compound  theory  remark  ΔVth [V]
SiO2/HfO2 (amorphous, oxide dipole layer with C/V = 50/50, C + V dose: 3.6×10¹⁴ atoms/cm²)  ML-r2SCAN  a learned potential made the glass; this method failed a lab check; the HfO2 is largely crystalline  -0.357
SiO2/HfO2 (amorphous, oxide dipole layer with Al/Tl = 50/50)  ML-r2SCAN  a learned potential made the glass; this method failed a lab check; the HfO2 is largely crystalline  -0.729
amorphous SiO2/HfO2 stack with a layer of tantalum oxide  ML-r2SCAN  a learned potential made the glass; this method failed a lab check; the HfO2 is largely crystalline  -0.220
amorphous SiO2/HfO2 with an oxide layer of 75% Ga and 25% Sm  ML-r2SCAN  a learned potential made the glass; this method failed a lab check; the HfO2 is largely crystalline  -0.084
SiO2/HfO2 (amorphous, oxide dipole layer with Nb/Sn = 75/25)  ML-r2SCAN  a learned potential made the glass; this method failed a lab check; the HfO2 is largely crystalline  -0.217
SiO2/HfO2 (amorphous, oxide dipole layer with Eu/Ce = 75/25)  ML-r2SCAN  a learned potential made the glass; this method failed a lab check; the HfO2 is largely crystalline  -0.434
amorphous SiO2/HfO2 with an oxide layer of 50% Nb and 50% P  ML-r2SCAN  a learned potential made the glass; this method failed a lab check; the HfO2 is largely crystalline  -0.383
SiO2/HfO2 (amorphous, oxide dipole layer with Sr/Yb = 75/25)  ML-r2SCAN  a learned potential made the glass; this method failed a lab check; the HfO2 is largely crystalline  -0.976
SiO2/HfO2 (amorphous, oxide dipole layer with Ti/B = 75/25)  ML-r2SCAN  a learned potential made the glass; this method failed a lab check; the HfO2 is largely crystalline  -0.097
SiO2/HfO2 (amorphous, oxide dipole layer with Sn/W = 50/50, Sn + W dose: 3.6×10¹⁴ atoms/cm²)  ML-r2SCAN  a learned potential made the glass; this method failed a lab check; the HfO2 is largely crystalline  -0.218
SiO2/HfO2 (amorphous, oxide dipole layer with Ge/Nb = 50/50)  ML-r2SCAN  a learned potential made the glass; this method failed a lab check; the HfO2 is largely crystalline  -0.155
SiO2/HfO2 (amorphous, oxide dipole layer with Sm/Sr = 75/25)  ML-r2SCAN  a learned potential made the glass; this method failed a lab check; the HfO2 is largely crystalline  -0.714